Machine-learning estimates, not calculations

compound, symmetry, system, functional, remark, result
SiC, F-43m, "vacancy-mediated As diffusion, 3C, on C's site, paired with a vacancy of C, charge -2", ML-predicted r2SCAN, -, migration barrier 4.04 eV
monoclinic HfO2, -, W at a site normally held by Hf in the first coordination shell of substitutional Na on the Hf site, ML-predicted HSE06, shallow levels aren't counted, +1/-1 charge-state transition energy above the VBM 1.13 eV